All values below are estimates from a machine-learned model of what the named method would give, not calculations or measurements. Some random noise has been added.

With exchange and correlation described by surrogate HSE06, the attachment energy (one extra neutral interstitial joining a neutral cluster, positive if bound) for a vacancy decorated with one Te on adjacent substitutional sites in Si (Fd-3m) with Ti at an interstitial site attached is about 2.8 eV.
According to surrogate HSE06, the pair binding energy for a pair of adjacent defects in bulk 2H-MoS2 comprising Ga occupying one Mo site and Ba occupying one Mo site (remark: all defects neutral) equals 1.0 eV.
For the complex formed when Au at an interstitial site joins the Se2V complex in Ge, the attachment energy (one extra neutral interstitial joining a neutral cluster, positive if bound) expected from surrogate HSE06 is 3.1 eV.
Note on a defect pair in monolayer MoSe2 with Co on the Mo sublattice next to an added O atom on top of the layer: defect-pair binding energy (all species neutral, positive for attraction) with surrogate HSE06 is 1.1 eV.
What does surrogate HSE06 give for the neutral-pair binding energy (positive when the pair is more stable than its separate neutral parts) of Y2O3 (Ia-3) in which a vacancy on the O sublattice has captured one Nb atom in an interstitial position? 1.4 eV.
With surrogate r2SCAN, the solute segregation energy (energy with the dopant at its preferred interface site less that with it in the semiconductor) for interstitial O where Os meets Si(111) (remark: an idealized interface) is -0.5 eV.
